# Values estimated by a neural network for possibly hypothetical materials (not simulated directly)

film of Co₂MnSi(110) (Fm3̄m) on GeTe(100) (Fm3̄m) by ML-r2SCAN+rVV10 (remark: this method failed a lab check) => work of separation 1.94 J m⁻²
F-43m ZnTe(111)B on I41/amd HfSiO4(101) by ML-r2SCAN+rVV10 (remark: this method failed a lab check) => work of separation 1.01 J m⁻²
film of Co(0001) (P6₃/mmc) on CuAlTe₂(001) (I4̄2d), lattice match 2 by ML-r2SCAN+rVV10 (remark: this method failed a lab check) => work of separation 1.82 J m⁻²
film of Pd₃Sn(100) (Pm3̄m) on BaZrO₃(100) (Pm3̄m) by ML-r2SCAN+rVV10 (remark: this method failed a lab check) => work of separation 1.54 J m⁻²
film of BiSe₂(100) (C2/m) on LiTa₃O₈(110) (C2/c) by ML-r2SCAN+rVV10 (remark: this method failed a lab check) => work of separation 0.52 J m⁻²
film of InSe(0001) (P6₃/mmc) on AgCd₂GaS₄(100) (Pmn2₁) by ML-r2SCAN+rVV10 (remark: this method failed a lab check) => work of separation 0.22 J m⁻²
film of Au(100) (Fm3̄m) on Ca₃WO₆(001) (P2₁/c) by ML-r2SCAN+rVV10 (remark: this method failed a lab check) => work of separation 0.99 J m⁻²
Fm-3m Au(110) on Aea2 Si2CN4(100) by ML-r2SCAN+rVV10 (remark: this method failed a lab check) => work of separation 1.01 J m⁻²
P63/mmc Nb2GaC(0001) on R-3m LiRhO2(0001) by ML-r2SCAN+rVV10 (remark: this method failed a lab check) => work of separation 1.55 J m⁻²
film of Pt(111) (Fm3̄m) on Mg₄Nb₂O₉(0001) (P3̄c1) by ML-r2SCAN+rVV10 (remark: this method failed a lab check) => work of separation 0.94 J m⁻²
film of Y₂BiO₂(101) (I4/mmm) on WC(101̄0) (P6̄m2) by ML-r2SCAN+rVV10 (remark: this method failed a lab check) => work of separation 1.79 J m⁻²
P3121 GeO2(10-10) on I41/a BaAu2O4(100) by ML-r2SCAN+rVV10 (remark: this method failed a lab check) => work of separation 2.44 J m⁻²
film of NbRu(101) (P4/mmm) on CdSe(110) (F4̄3m) by ML-r2SCAN+rVV10 (remark: this method failed a lab check) => work of separation 1.90 J m⁻²
film of YB₆(111) (Pm3̄m) on Cu₃VSe₄(100) (P4̄3m) by ML-r2SCAN+rVV10 (remark: this method failed a lab check) => work of separation 0.81 J m⁻²
film of Ag₃PS₄(100) (Pmn2₁) on CuPN₂(110) (I4̄2d) by ML-r2SCAN+rVV10 (remark: this method failed a lab check) => work of separation 0.81 J m⁻²
film of W₅Si₃(101) (I4/mcm) on SnSe₂(0001) (P3̄m1) by ML-r2SCAN+rVV10 (remark: this method failed a lab check) => work of separation 2.20 J m⁻²
film of Pt(100) (Fm3̄m) on Sr₄As₂O(001) (I4/mmm) by ML-r2SCAN+rVV10 (remark: this method failed a lab check) => work of separation 2.17 J m⁻²
film of FePt(100) (P4/mmm) on CaMg₂N₂(0001) (P3̄m1) by ML-r2SCAN+rVV10 (remark: this method failed a lab check) => work of separation 1.98 J m⁻²
film of ZrSiS(001) (P4/nmm) on CaZrO₃(010) (Pnma) by ML-r2SCAN+rVV10 (remark: this method failed a lab check) => work of separation 0.71 J m⁻²
film of HoMg(100) (Pm3̄m) on Na₂Se(111) (Fm3̄m), lattice match 2 by ML-r2SCAN+rVV10 (remark: this method failed a lab check) => work of separation 0.55 J m⁻²
film of MgAl₂O₄(110) (Fd3̄m) on Cu₂HgSiTe₄(110) (I4̄2m), lattice match 3 by ML-r2SCAN+rVV10 (remark: this method failed a lab check) => work of separation 0.72 J m⁻²
P-62m TaN(10-10) on I4/mcm W5Si3(110) by ML-r2SCAN+rVV10 (remark: this method failed a lab check) => work of separation 4.40 J m⁻²
film of Bi₂In₄S₉(001) (P2₁/m) on BaSnO₃(110) (Pm3̄m) by ML-r2SCAN+rVV10 (remark: this method failed a lab check) => work of separation 1.06 J m⁻²
Fm-3m Mg2Sn(111) on P-42m AgIn5Se8(001) by ML-r2SCAN+rVV10 (remark: this method failed a lab check) => work of separation 0.74 J m⁻²
P41212 SiO2(001) on Cmcm KCuO2(010) by ML-r2SCAN+rVV10 (remark: this method failed a lab check) => work of separation 1.19 J m⁻²
Im-3m Nb(110) on P3121 GeO2(10-11) by ML-r2SCAN+rVV10 (remark: this method failed a lab check) => work of separation 3.03 J m⁻²
film of Sr(0001) (P6₃/mmc) on PbBr₂(001) (Pnma) by ML-r2SCAN+rVV10 (remark: this method failed a lab check) => work of separation 1.33 J m⁻²
film of KCl(110) (Fm3̄m) on CuInS₂(101) (I4̄2d), lattice match 2 by ML-r2SCAN+rVV10 (remark: this method failed a lab check) => work of separation 0.43 J m⁻²
Pm-3n W(100) on Pnnm PtO2(110) by ML-r2SCAN+rVV10 (remark: this method failed a lab check) => work of separation 5.23 J m⁻²
film of Ag₃Sn(001) (Pmmn) on Bi₂Se₃O₁₀(110) (C2/c) by ML-r2SCAN+rVV10 (remark: this method failed a lab check) => work of separation 0.40 J m⁻²
film of AlInN₂(010) (Pmc2₁) [wurtzite (10-10)] on NaLuS₂(101̄4) (R3̄m) by ML-r2SCAN+rVV10 (remark: this method failed a lab check) => work of separation 1.08 J m⁻²
film of ScAlN₂(010) (Pmc2₁) [wurtzite (10-10)] on NiS(112̄0) (R3m) by ML-r2SCAN+rVV10 (remark: this method failed a lab check) => work of separation 1.86 J m⁻²